Estimated by a model fitted to DFT

{"formula": "diamond-cubic Ge", "sg": "#227", "case": "Al_Ge–In_Ge", "xc": "ML-predicted HSE06 hybrid DFT", "remark": "shallow levels aren't counted", "E(0/-) - E_VBM [eV]": 0.15}
{"formula": "wurtzite GaN", "sg": "P63mc", "case": "Cl on N's site next to Mo on Ga's site", "xc": "ML-estimated HSE06 hybrid DFT", "remark": "shallow levels aren't counted", "E(2+/+) - E_VBM [eV]": 2.82}
{"formula": "zinc-blende InP", "case": "Cd_In–Si_P", "xc": "ML-predicted HSE06 hybrid DFT", "remark": "shallow levels aren't counted", "E(-/2-) - E_VBM [eV]": 0.51}
{"formula": "orthorhombic Si2N2O", "sg": "#36", "case": "Cu_Si–Y_Si", "xc": "estimated HSE06 hybrid DFT", "remark": "shallow levels aren't counted", "E(+/0) - E_VBM [eV]": 0.6}
{"formula": "4H-SiC", "case": "B_C–F_i", "xc": "estimated HSE06 hybrid DFT", "remark": "shallow levels aren't counted", "E(2+/+) - E_VBM [eV]": 0.33}
{"formula": "h-BN", "sg": "#194", "case": "N_B–v_N", "xc": "ML-HSE06 hybrid DFT", "remark": "shallow levels aren't counted", "E(2+/+) - E_VBM [eV]": 0.04}
{"formula": "CaF2", "sg": "Fm-3m", "case": "Br on F's site next to interstitial O", "xc": "estimated HSE06 hybrid DFT", "remark": "shallow levels aren't counted", "E(2+/+) - E_VBM [eV]": 1.37}
{"formula": "α-Al2O3", "sg": "#167", "case": "Ge_Al–Se_O", "xc": "ML-estimated HSE06 hybrid DFT", "remark": "shallow levels aren't counted", "E(3+/2+) - E_VBM [eV]": 0.81}
{"formula": "anatase TiO2", "case": "Ca_Ti–Nb_Ti", "xc": "ML-predicted HSE06 hybrid DFT", "remark": "shallow levels aren't counted", "E(+/-) - E_VBM [eV]": 1.16}
{"formula": "diamond cubic Si", "case": "Bi_Si–Mg_Si", "xc": "ML-HSE06 hybrid DFT", "remark": "shallow levels aren't counted", "E(+/0) - E_VBM [eV]": 0.22}
{"formula": "monoclinic HfZrO4", "sg": "#7", "case": "Fe_Zr–Ge_Zr, an ordered alloy", "xc": "estimated HSE06 hybrid DFT", "remark": "shallow levels aren't counted", "E(4-/5-) - E_VBM [eV]": 5.5}
{"formula": "HfSiO4", "sg": "I41/amd", "case": "F on O's site next to Sc on Si's site", "xc": "ML-predicted HSE06 hybrid DFT", "remark": "shallow levels aren't counted", "E(+/0) - E_VBM [eV]": 0.44}
{"formula": "diamond (C)", "case": "As_C–Te_C", "xc": "ML-predicted HSE06 hybrid DFT", "remark": "shallow levels aren't counted", "E(0/-) - E_VBM [eV]": 4.6}
{"formula": "ferroelectric orthorhombic HfO2", "case": "C_Hf–Lu_Hf", "xc": "estimated HSE06 hybrid DFT", "remark": "shallow levels aren't counted", "E(3+/2+) - E_VBM [eV]": 0.36}
{"formula": "w-AlN", "case": "Cd_Al–v_Al", "xc": "estimated HSE06 hybrid DFT", "remark": "shallow levels aren't counted", "E(3-/4-) - E_VBM [eV]": 3.5}
{"formula": "tungstenite (WS2)", "sg": "#194", "case": "substitutional Mo impurity at the W site next to a vanadium interstitial", "xc": "ML-predicted HSE06 hybrid DFT", "remark": "shallow levels aren't counted", "E(+/0) - E_VBM [eV]": 1.18}
{"formula": "hexagonal La2O3", "case": "Ga_La–Ti_La", "xc": "ML-predicted HSE06 hybrid DFT", "remark": "shallow levels aren't counted", "E(2-/3-) - E_VBM [eV]": 4.59}
{"formula": "zinc-blende ZnS", "sg": "F-43m", "case": "Sb on Zn's site next to Ti on Zn's site", "xc": "ML-predicted HSE06 hybrid DFT", "remark": "shallow levels aren't counted", "E(3+/2+) - E_VBM [eV]": 0.89}
{"formula": "α-quartz SiO2", "sg": "#154", "case": "I_O–H_i", "xc": "surrogate HSE06 hybrid DFT", "remark": "shallow levels aren't counted", "E(0/-) - E_VBM [eV]": 7.7}
{"formula": "α-SnO", "sg": "P4/nmm", "case": "Nb on Sn's site next to interstitial Fe", "xc": "ML-estimated HSE06 hybrid DFT", "remark": "shallow levels aren't counted", "E(2+/+) - E_VBM [eV]": 0.36}
{"formula": "beta-Ga2O3", "case": "Y_Ga–Cu_i", "xc": "estimated HSE06 hybrid DFT", "remark": "shallow levels aren't counted", "E(2+/+) - E_VBM [eV]": 1.84}
{"formula": "monoclinic InGaZnO4", "sg": "#10", "case": "Ga_In–Na_In, an ordered alloy", "xc": "estimated HSE06 hybrid DFT", "remark": "shallow levels aren't counted", "E(-/2-) - E_VBM [eV]": 1.12}
{"formula": "wurtzite ZnO", "sg": "P63mc", "case": "B on Zn's site next to N on O's site", "xc": "estimated HSE06 hybrid DFT", "remark": "shallow levels aren't counted", "E(3+/+) - E_VBM [eV]": 0.44}
{"formula": "cubic In2O3", "case": "Ca_In–Mn_i", "xc": "ML-predicted HSE06 hybrid DFT", "remark": "shallow levels aren't counted", "E(2+/+) - E_VBM [eV]": 1.78}
{"formula": "zinc-blende SiGe", "case": "Hf_Ge–K_Ge, an ordered alloy", "xc": "ML-estimated HSE06 hybrid DFT", "remark": "shallow levels aren't counted", "E(-/2-) - E_VBM [eV]": 0.97}
{"formula": "rock-salt MgO", "case": "Ti_Mg–Ti_Mg", "xc": "ML-HSE06 hybrid DFT", "remark": "shallow levels aren't counted", "E(2+/+) - E_VBM [eV]": 4.3}
{"formula": "rhombohedral perovskite LaAlO3", "case": "N_O–Zr_Al", "xc": "ML-estimated HSE06 hybrid DFT", "remark": "shallow levels aren't counted", "E(+/0) - E_VBM [eV]": 1.68}
{"formula": "Cu2O", "sg": "Pn-3m", "case": "Nb on Cu's site next to interstitial C", "xc": "surrogate HSE06 hybrid DFT", "remark": "shallow levels aren't counted", "E(2+/+) - E_VBM [eV]": 0.07}
{"formula": "monoclinic ZrO2", "sg": "#14", "case": "S_O–C_i", "xc": "surrogate HSE06 hybrid DFT", "remark": "shallow levels aren't counted", "E(6+/4+) - E_VBM [eV]": 1.21}
{"formula": "cubic Y2O3", "case": "P_Y–Si_Y", "xc": "ML-estimated HSE06 hybrid DFT", "remark": "shallow levels aren't counted", "E(4+/3+) - E_VBM [eV]": 0.17}
{"formula": "beta-Si3N4", "case": "Ge_Si–P_Si", "xc": "ML-predicted HSE06 hybrid DFT", "remark": "shallow levels aren't counted", "E(3-/5-) - E_VBM [eV]": 5.65}